Output of a DFT surrogate for possibly hypothetical materials (not first-principles results).

Task: estimate the ML-r2SCAN+U+rVV10 shifted to the HSE06 gap result for Fr4TlSbCl12 [P4/mmm, tetragonal].
Answer: n_c(589 nm) 1.93

Q: What does ML-r2SCAN shifted to the HSE06 gap give for Nb2VRh3O12 [P-1, triclinic]?
A: The n_c(589 nm) is 3.47.